ML-r2SCANh gives TaCsO3 (Pbcm, no. 57) a high-frequency dielectric constant of 2.81.
ML-r2SCAN meta-GGA gives a dilute Ir solute in Ti (P63/mmc) a solution enthalpy referenced to the pure solute element of -1.36 eV.
ML-r2SCAN+U gives In2Ba2O5 (Imma, no. 74) an electron effective mass m* of 0.29 m_0.
ML-r2SCAN meta-GGA predicts that Ga3Zn3In (R-3m, no. 166) has a shear modulus of 15.7 GPa.
ML-r2SCAN meta-GGA predicts that a dilute Ba solute in Sn (I41/amd) has a solution enthalpy referenced to the pure solute element of -1.16 eV.
ML-r2SCAN+rVV10 with HSE06 band edges predicts that monolayer HfS2 on Au(111) (remark: this method failed a lab check) has an n-SBH of 0.31 eV.
ML-r2SCAN meta-GGA predicts that the MoTa2Rb2TeO12 (101) surface (C2/m, no. 12) has an E_vac − E_VBM of 5.29 eV.
ML-r2SCAN+rVV10 predicts that Li2Al2Te3Se (C2) has an electron effective mass m* of 0.42 m_0.
ML-HSE06 hybrid DFT predicts that Zn9IrRh2 (P-1, no. 2) has an estimated VBM–CBM gap of 0.00 eV.
ML-r2SCAN and r2SCAN+rVV10 predicts that Sn2ZnMgAs4 (I-4, no. 82) has a static k value of 13.9.
ML-r2SCAN, from the Fermi surface predicts that In2Mg5Hf2PN2 (P-3m1, no. 164) has a ⟨ħω_p⟩ of 4.16 eV.
ML-r2SCAN+rVV10 predicts that Bi and Te on each other's sites in Bi14ZnTe7S15 (P2/m, no. 10) (charge: 0) has an energy cost of swapping two nearby atoms of 1.17 eV.
ML-r2SCAN meta-GGA predicts that a neutral S vacancy in NaGe4SiS4 (Pban) (S-rich) has a formation energy of 2.14 eV.
ML-r2SCAN with hybrid band edges predicts that a Si channel with a Ho0.8P0.2O1.7 dielectric (remark: a learned potential made the glass; this method failed a lab check; 4f levels left out) has a conduction band offset (Ho0.8P0.2O1.7 minus Si) of 2.21 eV.
ML-r2SCAN meta-GGA gives a-Si0.7Ta0.22Al0.08OxNy (N/(N+O) = 0.28) (remark: a learned potential made the glass) an estimated band gap (tail states included) of 2.54 eV.
ML-r2SCAN meta-GGA predicts that SnAgIn2Be26Sr3 (P4mm, no. 99) has a bulk modulus B0 of 82 GPa.
ML-r2SCAN+rVV10 with HSE06 band edges predicts that P63/mmc Sr(0001) on P21/c La2Si2O7(001) (remark: this method failed a lab check) has an n-SBH of 1.63 eV.
ML-r2SCAN meta-GGA predicts that Co and W on each other's sites in eta-carbide Co2W4C (charge: 0) has an energy cost of swapping two nearby atoms of 1.52 eV.
ML-r2SCAN, from the Fermi surface predicts that Ga12Ir4Rb (P2/m, no. 10) has a ⟨ħω_p⟩ of 3.13 eV.
ML-r2SCAN with HSE06's shift gives a-Al0.69Mg0.31O1.345 (remark: a learned potential made the glass; this method failed a lab check) an estimated optical band gap Eg from the Tauc plot of 5.09 eV.
ML-r2SCAN+U predicts that BaCa4La10Mo8O36 (C2) has a hole effective mass of 8.4 m_0.
ML-r2SCAN+rVV10 gives Se(10-10) on SiC2N4(111) (remark: this method failed a lab check) a work per unit area to separate the interface into two free surfaces of 0.56 J m-2.
ML-r2SCAN meta-GGA predicts that the Ac2SiTe (100) surface (I4_1/amd, no. 141) has a surface energy σ of 0.54 J m-2.
ML-r2SCAN meta-GGA predicts that the NiRh2Se2 (10-10) surface (P6_3/mmc, no. 194) has a work function Φ of 4.99 eV.